formula  symmetry  case  method  result
BaSrTaAlO6  R-3m, rhombohedral  at 300 K  ML-r2SCAN  isotopically pure lattice thermal conductivity 5.8 W/m-K
Tl5CuSiTe5Se8  P21, monoclinic  temperature: 300  ML-r2SCAN+rVV10  r2SCAN-BTE orientationally averaged lattice thermal conductivity at room temperature in the isotopically pure limit 0.240 W/m-K
BaSr2(AsO4)2  R-3m, rhombohedral  temperature: 300  ML-r2SCAN  r2SCAN-BTE orientationally averaged lattice thermal conductivity at room temperature in the isotopically pure limit 1.32 W/m-K
TlAlO2  Ima2  at 300 K  ML-r2SCAN  isotopically pure lattice thermal conductivity 2.21 W/m-K
Ca3Mo2N6  Imm2  at 300 K  ML-r2SCAN  isotopically pure lattice thermal conductivity 6.4 W/m-K
LaMg6Cu3As3S14  Pmm2, orthorhombic  -  ML-r2SCAN+rVV10  r2SCAN-BTE orientationally averaged lattice thermal conductivity at room temperature in the isotopically pure limit 1.75 W/m-K
Cs2HgSnS4  P-1  at 300 K  ML-r2SCAN+rVV10  isotopically pure lattice thermal conductivity 0.40 W/m-K
CaCe2PN5  I4/mcm, tetragonal  -  ML-r2SCAN+rVV10  r2SCAN-BTE orientationally averaged lattice thermal conductivity at room temperature in the isotopically pure limit 5.5 W/m-K
Ge8Te8SeS7  P3m1, trigonal  temperature: 300  ML-r2SCAN  r2SCAN-BTE orientationally averaged lattice thermal conductivity at room temperature in the isotopically pure limit 2.37 W/m-K
Cs4TlSeSb4  Pnma, orthorhombic  temperature: 300  ML-r2SCAN+rVV10  r2SCAN-BTE orientationally averaged lattice thermal conductivity at room temperature in the isotopically pure limit 0.252 W/m-K
Ba2SiAs4  I-42d, tetragonal  -  ML-r2SCAN+rVV10  r2SCAN-BTE orientationally averaged lattice thermal conductivity at room temperature in the isotopically pure limit 1.14 W/m-K
Zn2Ni3PdO7  Pmn21, orthorhombic  at 300 K  ML-r2SCAN+U  isotopically pure lattice thermal conductivity 20.6 W/m-K
Au3TaTe4  I4/mmm  temperature: 300  ML-r2SCAN  r2SCAN-BTE orientationally averaged lattice thermal conductivity at room temperature in the isotopically pure limit 1.28 W/m-K
Ca5Zn7In7Si9As23  P21, monoclinic  -  ML-r2SCAN+rVV10  r2SCAN-BTE orientationally averaged lattice thermal conductivity at room temperature in the isotopically pure limit 1.42 W/m-K
CdSnSbP  Cc, monoclinic  -  ML-r2SCAN  r2SCAN-BTE orientationally averaged lattice thermal conductivity at room temperature in the isotopically pure limit 6.7 W/m-K
Ca2AlTiC2O9F  P1, triclinic  at 300 K  ML-r2SCAN  isotopically pure lattice thermal conductivity 2.86 W/m-K